Machine-learning estimates, not calculations

Sb2Te2Se(0001) deposited on MgCl2(0001)
functional: estimated r2SCAN+rVV10
work of separation: 0.18 J/m²

BaSnO3(100) deposited on ZnIn2Se4(100)
functional: estimated r2SCAN+rVV10
work of separation: 0.33 J/m²

Ta2B(211) deposited on NiAl(110)
functional: estimated r2SCAN+rVV10
work of separation: 4.18 J/m²

La2SiO5(100) deposited on BaS(100)
functional: estimated r2SCAN+rVV10
work of separation: 0.65 J/m²

Ir3Ge7(110) deposited on GaSb(110)
functional: estimated r2SCAN+rVV10
remark: this method failed a lab check: work of separation
work of separation: 1.59 J/m²

Ru(10-10) deposited on Mo(111)
functional: estimated r2SCAN+rVV10
work of separation: 5.21 J/m²

NbB(001) deposited on NdHg(100)
functional: estimated r2SCAN+rVV10
work of separation: 3.09 J/m²

Fe4N(100) deposited on Au(100)
functional: estimated r2SCAN+rVV10
work of separation: 3.97 J/m²